Machine-learning estimates, not calculations

At the ML-HSE06 level, the S-on-O substitution as a nearest neighbour of Sr on the Hf sublattice in HfZrO4 (Pc) (an ordered alloy) shows a pair binding energy (S_O(+2) + Sr_Hf(-2) → S_O–Sr_Hf(0)) of 1.26 eV.

According to ML-HSE06, a complex of a single Cl interstitial and a vacancy left by a missing La atom at nearest-neighbour separation in hexagonal La2O3 (P-3m1) has an equilibrium binding energy at mid-gap of 1.67 eV.

According to surrogate HSE06, a nearest-neighbor pair of Si on the Ga site and Be replacing an In atom in InGaZnO4 (P2/m) (an ordered alloy) has a Fermi-level-dependent binding energy at mid-gap of 0.4 eV.

At the surrogate HSE06 level, a complex of a single Cr interstitial and substitutional In on the Hf site at nearest-neighbour separation in monoclinic HfO2 shows an energy gain upon In_Hf(-1) + Cr_i(+1) → In_Hf–Cr_i(0) of 0.53 eV.

According to ML-HSE06, Bi on C's site next to Bi on Si's site in 4H-SiC (P63mc) has a binding energy (positive if they attract) (Bi_C(-1) + Bi_Si(-1) → Bi_C–Bi_Si(-2)) of 0.22 eV.

According to ML-HSE06, P on the C sublattice next to one Re atom in place of a host C atom in diamond has a charge-neutral pair binding energy of 2.05 eV.

According to ML-predicted HSE06, the V_O-Ga_i pair in monoclinic Ga2O3 (remark: shallow levels aren't counted) has a +5/+3 level relative to the VBM of 1.47 eV.

According to ML-HSE06, substitutional calcium on the indium sublattice beside carbon substituting for phosphorus in zinc-blende InP (F-43m) (remark: shallow levels aren't counted) has a ε(+1/-1) − E_V of 0.01 eV.